## trigonal S<sub>4</sub>Se<sub>3</sub>Ti<sub>2</sub>Zn<sub>3</sub> in P-3, No. 147
ML-r²SCAN results
electronic permittivity by r2SCAN: 12.2

## monoclinic Cs<sub>2</sub>LuS<sub>8</sub>Si<sub>2</sub>Y in C2, No. 5
ML-HSE06 results
electronic permittivity: 4.08

## orthorhombic P<sub>2</sub>Sr<sub>2</sub>Zn in Ibam, No. 72
ML-r2SCAN and r2SCAN+rVV10 results
electronic permittivity: 7.95

## C14H11N3O5 in P-1
ML-r2SCAN and HSE06 results
electronic permittivity: 3.09

## In7Ag14As7S29 in P1
ML-r²SCAN results
electronic permittivity by r2SCAN: 7.68

## cubic In<sub>5</sub>NaSe<sub>8</sub> in F-43m, No. 216
ML-r²SCAN results
electronic permittivity by r2SCAN: 7.95

## triclinic B<sub>2</sub>F<sub>3</sub>H<sub>7</sub>P<sub>2</sub> in P1, No. 1
ML-HSE06 results
electronic permittivity: 2.28

## monoclinic F<sub>18</sub>H<sub>12</sub>N<sub>6</sub>O<sub>4</sub>Zn in C2, No. 5
ML-r2SCAN and r2SCAN+rVV10 results
electronic permittivity: 2.11

## monoclinic AsNbNi<sub>2</sub>O<sub>7</sub> in Cm, No. 8
ML-r²SCAN results
electronic permittivity: 4.44

## hexagonal Hf<sub>2</sub>Mo<sub>4</sub>O<sub>18</sub>Sn in P6<sub>3</sub>/mmc, No. 194
ML-r2SCAN and r2SCAN+rVV10 results
electronic permittivity: 3.41

## monoclinic Cl<sub>5</sub>KMg<sub>2</sub> in P2<sub>1</sub>/m, No. 11
ML-r²SCAN results
electronic permittivity: 2.61

## tetragonal CuGaSe<sub>3</sub>Zn in I-42d, No. 122
ML-r²SCAN results
electronic permittivity by r2SCAN: 8.4